Estimated by a model fitted to DFT

Calculations on the In_Al-S_N complex in w-AlN with ML-predicted HSE06 (remark: shallow levels aren't counted) yield a location of ε(+1/0) above the valence band edge of 5.02 eV.
Calculations on As on Hf's site next to W on Hf's site in monoclinic HfO2 [P21/c] with ML-predicted HSE06 (remark: shallow levels aren't counted) yield a ε(0/-1) − E_V of 3.88 eV.